Estimated by a model fitted to DFT

Q: What does ML-estimated hybrid DFT (HSE06) give for the Lu_Hf–Oᵢ complex in m-hafnia?
A: The binding energy Eb (positive if bound) for Lu_Hf× + Oᵢ•• ⇌ (Lu_Hf-Oᵢ)•• is 0.68 eV.